{"compound": "La₃Mg₄Si₄", "space_group": "Immm", "method": "ML-r2SCAN", "ρ·λ [×10⁻¹⁶ Ω m²]": 32.4}
{"compound": "HfCu₃Zn₉", "space_group": "C2/m", "method": "ML-r2SCAN", "ρ·λ [×10⁻¹⁶ Ω m²]": 14.2}
{"compound": "Al₄In₂Pd₅", "space_group": "P2/m", "method": "ML-r2SCAN", "ρ·λ [×10⁻¹⁶ Ω m²]": 16.7}
{"compound": "Ca₂CuAu₄Hf₃", "space_group": "P4̄m2", "method": "ML-r2SCAN", "ρ·λ [×10⁻¹⁶ Ω m²]": 20.6}
{"compound": "Y₂Pd₃AuZn₄", "space_group": "P2₁", "method": "ML-r2SCAN", "ρ·λ [×10⁻¹⁶ Ω m²]": 14.2}
{"compound": "ScAlGaPtRh", "space_group": "I4̄3m", "method": "ML-r2SCAN", "ρ·λ [×10⁻¹⁶ Ω m²]": 16.3}
{"compound": "Ba₃Mg₂P₃", "space_group": "Cmcm", "method": "ML-r2SCAN+rVV10", "ρ·λ [×10⁻¹⁶ Ω m²]": 88}
{"compound": "Ag₃NiSb₃S₈", "space_group": "R3̄m", "method": "ML-r2SCAN", "ρ·λ [×10⁻¹⁶ Ω m²]": 43.6}
{"compound": "La₂Au₆BAs", "space_group": "R3̄m", "method": "ML-r2SCAN", "ρ·λ [×10⁻¹⁶ Ω m²]": 24.5}
{"compound": "TiMo₃Ga₂C₂", "space_group": "P3m1", "method": "ML-r2SCAN", "ρ·λ [×10⁻¹⁶ Ω m²]": 13.8}
{"compound": "K₅Hg₃F₁₂", "space_group": "P6̄2m", "method": "ML-r2SCAN", "ρ·λ [×10⁻¹⁶ Ω m²]": 126}
{"compound": "Nb₂Fe₃Zn", "space_group": "P4/mmm", "method": "ML-r2SCAN", "ρ·λ [×10⁻¹⁶ Ω m²]": 20.3}
{"compound": "Mg₄PtGe₂", "space_group": "I4/mmm", "method": "ML-r2SCAN", "ρ·λ [×10⁻¹⁶ Ω m²]": 19.7}
{"compound": "Sr2Ca6Mg", "space_group": "C2/m", "method": "ML-r2SCAN", "ρ·λ [×10⁻¹⁶ Ω m²]": 21.5}
{"compound": "Mn₃Ga₂Si₂W₄", "space_group": "C2/m", "method": "ML-r2SCAN", "ρ·λ [×10⁻¹⁶ Ω m²]": 26.7}
{"compound": "CrMn2C4", "space_group": "Immm", "method": "ML-r2SCAN", "ρ·λ [×10⁻¹⁶ Ω m²]": 21.6}
{"compound": "Al₃RhSb₄", "space_group": "P2/m", "method": "ML-r2SCAN", "ρ·λ [×10⁻¹⁶ Ω m²]": 31.8}
{"compound": "CuCo3Sn2S8", "space_group": "P3m1", "method": "ML-r2SCAN", "ρ·λ [×10⁻¹⁶ Ω m²]": 123}
{"compound": "Ag₂Au₆Sb", "space_group": "C2/m", "method": "ML-r2SCAN", "ρ·λ [×10⁻¹⁶ Ω m²]": 14.0}
{"compound": "Ba₂ScPt₄Ga₃", "space_group": "P4̄m2", "method": "ML-r2SCAN", "ρ·λ [×10⁻¹⁶ Ω m²]": 17.8}
{"compound": "Mg₅Ti₂In₆Cu₃", "space_group": "P4/mmm", "method": "ML-r2SCAN", "ρ·λ [×10⁻¹⁶ Ω m²]": 20.9}
{"compound": "SrBaCu₄Sc₂", "space_group": "P6̄m2", "method": "ML-r2SCAN", "ρ·λ [×10⁻¹⁶ Ω m²]": 18.6}
{"compound": "Y₄AuSi₈", "space_group": "Pmm2", "method": "ML-r2SCAN", "ρ·λ [×10⁻¹⁶ Ω m²]": 21.6}
{"compound": "Bi₃ZnIn₂", "space_group": "P4/mmm", "method": "ML-r2SCAN", "ρ·λ [×10⁻¹⁶ Ω m²]": 12.1}